These notes report only estimates from a machine-learned model of what the named methods would give, not calculations or measurements. Some random noise has been added.

For Ag(001) on ZrO2(001) (tetragonal zirconia structure) with B impurities at 1.1e15 cm⁻² trapped beneath the film (remark: this method failed a lab check: a work of adhesion's change between two substrates), the relaxed film-substrate work of separation at the ML-predicted r2SCAN+rVV10 level of theory is 1.0 J/m².
If you need the work of adhesion (energy per area to part the interface into relaxed surfaces, leaving the impurity where the energy is lower) for the Sn(100)-on-WSi2(001) (molybdenum disilicide structure) interface carrying B at 12.7 atoms per nm² (remark: this method has passed no lab check, and failed one on pairs that react), ML-predicted r2SCAN+rVV10 gives 1.35 J/m2.
In this work, the interfacial work of separation for the interface between CoAl(110) and B-ended aluminium diboride-type ScB2(0001) containing Cl impurities at 4.7e14 cm⁻² (remark: this method has passed no lab check, and failed one on pairs that react) at the ML-predicted r2SCAN+rVV10 level is 0.23 J/m2.
Here the impurity-modified work of separation for the Y(0001)-on-ε-TaN-type TaN(10-11) interface carrying N at a coverage of 1/4 ML (remark: not checked against measurements) is given by ML-predicted r2SCAN as 2.8 J/m².
In the case of W(110) on TaN-ended ε-Fe2N-type Ta2N(10-11) with Zr at 4.2 atoms per nm² between them (remark: this method has passed no lab check, and failed one on pairs that react), the relaxed separation energy per unit area from ML-predicted r2SCAN+rVV10 is about 3.7 J/m2.
Entry for a film of Pt(001) on antifluorite-type Li2O(110) with 12.5 O atoms per square nanometre at the interface (remark: this method failed a lab check: a work of adhesion's change between two substrates): ML-predicted r2SCAN+rVV10 separation energy per unit area (after relaxation, impurity kept on the side that minimizes the energy) = 1.7 J/m2.
With the ML-predicted r2SCAN+rVV10 functional, the relaxed work of separation (impurity left on the energetically preferred surface) for the Ru(0001)/baddeleyite-type ZrO2(-111) interface after the addition of 4.5 atoms/nm² of C (remark: this method failed a lab check: a work of adhesion's change between two substrates) works out to 1.5 J/m2.
What does ML-predicted r2SCAN give for the relaxed adhesion energy (work per area to split the interface, minimized over which surface keeps the impurity) of Ag(111) deposited over 7.8e14 Cl atoms per square centimetre on Al-ended 211 MAX-type Ti2AlC(0001) (remark: not checked against measurements)? 0.2 J/m2.
The table lists the ML-predicted r2SCAN+rVV10 relaxed separation work for the interface between In(101) and LiF(001) (rock salt structure) containing 7.2 atoms of Mg per square nanometre (remark: this method failed a lab check: a work of adhesion's change between two substrates) as 0.3 J/m2.
Next is the Pt(001)-on-rutile-type RuO2(100) interface carrying Mg at a coverage of 0.18 ML (remark: not checked against measurements), where ML-predicted r2SCAN puts the interfacial work of separation at 1.4 J/m².
ML-predicted r2SCAN+rVV10 work of adhesion (energy per area to part the interface into relaxed surfaces, leaving the impurity where the energy is lower) for Sr-ended SrHfO3(010) (orthorhombic perovskite structure) coated with Ag(111), with F impurities at 1.2e15 cm⁻² at the boundary (remark: this method failed a lab check: a work of adhesion's change between two substrates): 1.61 J/m2.
If ML-predicted r2SCAN is used for Cu(111)/MoB2(10-14) (rhombohedral MoB2 structure) with a sheet density of 1.1e15 S atoms per cm² between film and substrate (remark: not checked against measurements), the resulting work of separation (relaxed, with the impurity staying on whichever surface gives the lower energy) is 0.7 J/m².
Turning to the interface between Au(111) and Mo-ended Mo2B(001) (CuAl2 structure) containing O at a dose of 6.5e14 cm^-2 (remark: this method has passed no lab check, and failed one on pairs that react), the ML-predicted r2SCAN+rVV10 work of separation (relaxed, with the impurity staying on whichever surface gives the lower energy) amounts to about 1.2 J/m².
Within the ML-predicted r2SCAN+rVV10 approximation, the relaxed separation work for W(110) in contact with aluminium diboride-type ScB2(10-11) across an interface containing N at 8.4 atoms per nm² (remark: this method has passed no lab check, and failed one on pairs that react) takes the value 3.61 J/m2.
If ML-predicted r2SCAN+rVV10 is used for a film of In(101) on C49-type ZrSi2(001) with 7.3e14 B atoms per square centimetre at the interface (remark: this method has passed no lab check, and failed one on pairs that react), the resulting interfacial work of separation (both surfaces relaxed, impurity retained by the one that binds it more strongly) is 1.2 J/m².
With ML-predicted r2SCAN+rVV10, the relaxed work of separation for Os(0001)/Nb2O5(111) (B-type pentoxide structure) with 6.0e14 atoms/cm² of H between film and substrate (remark: this method failed a lab check: a work of adhesion's change between two substrates) is 1.51 J/m2.
